Learned estimates of DFT results (not calculations)

At the ML-r²SCAN+rVV10 level, Br₂Sr (space group Pnma) shows a mean sound speed of 1.87 km/s.

According to ML-r2SCAN meta-GGA, TaNb2In (space group P4/mmm) has a mean sound speed of 2.97 km/s.

At the ML-r²SCAN+U level, MnO₂₄P₆Sb₂Y₂ (space group R-3) shows a mean sound speed of 3.71 km/s.

According to ML-r2SCAN meta-GGA, AuMg₂Zn₈ (space group P4/mmm) has a mean sound speed of 1.81 km/s.

At the ML-r2SCAN meta-GGA level, Mg3Co2Ge3 (space group Cm) shows a mean sound speed of 3.23 km/s.

At the ML-r2SCAN meta-GGA level, CaHfGe2O7 (space group C2) shows a mean sound speed of 3.53 km/s.

According to ML-r²SCAN+rVV10, Be₅PoTe₄ (space group R3m) has a mean sound speed of 3.04 km/s.

At the ML-r2SCAN meta-GGA level, Tb2OSe2 (space group P21/c) shows a mean sound speed of 2.58 km/s.

At the ML-r2SCAN meta-GGA level, Al₆LaPt₄ (space group P-6m2) shows a mean sound speed of 2.79 km/s.

At the ML-r2SCAN meta-GGA level, N₃OSn₄Ti₈ (space group P-3m1) shows a mean sound speed of 3.60 km/s.

At the ML-r2SCAN meta-GGA level, Mg₆Sn₅Zn (space group P2/m) shows a mean sound speed of 1.77 km/s.

According to ML-r2SCAN meta-GGA, CuFeSe₈Y₄ (space group F-43m) has a mean sound speed of 2.45 km/s.

At the ML-r²SCAN+rVV10 level, KTlIn2Te4 (space group R-3) shows a mean sound speed of 1.66 km/s.

According to ML-r2SCAN meta-GGA, HfIrSn (space group P-62m) has a mean sound speed of 2.55 km/s.

At the ML-r2SCAN meta-GGA level, Al₃CrV₁₂ (space group Pmmm) shows a mean sound speed of 3.86 km/s.

At the ML-r2SCAN meta-GGA level, Y3P2Se (space group P-3m1) shows a mean sound speed of 3.92 km/s.

According to ML-r²SCAN+rVV10, In7Te10 (space group R32) has a mean sound speed of 1.64 km/s.

According to ML-r2SCAN meta-GGA, Al₂Ba₂Ge₂Ir (space group Immm) has a mean sound speed of 2.35 km/s.

According to ML-r2SCAN meta-GGA, Al₃FeGa₃MgSi₁₀ (space group P-43m) has a mean sound speed of 4.59 km/s.

At the ML-r2SCAN meta-GGA level, Zr2Ga3NiSi4 (space group P-4m2) shows a mean sound speed of 3.61 km/s.

At the ML-r2SCAN meta-GGA level, BiNiOsPd₇ (space group Fm-3m) shows a mean sound speed of 2.30 km/s.

According to ML-r2SCAN meta-GGA, AgBiPd₆ (space group P4/mmm) has a mean sound speed of 1.85 km/s.

According to ML-r2SCAN meta-GGA, B₃Ga₄MgNb₄V₃ (space group P4/mbm) has a mean sound speed of 4.40 km/s.

At the ML-r²SCAN+U level, Br₂Cd₃ClO₁₂P₃ (space group C2/c) shows a mean sound speed of 2.57 km/s.